Surrogate-model predictions

Y2C3 (100)/ScPt3 (100)
functional: ML-estimated r2SCAN+rVV10
work of separation: 3.2 J m⁻²

Cmcm Y3Ge4(001) on P-4m2 HgCdTe2(100) [zincblende (110)]
functional: ML-estimated r2SCAN+rVV10
remark: this method failed a lab check: work of separation
work of separation: 1.1 J m⁻²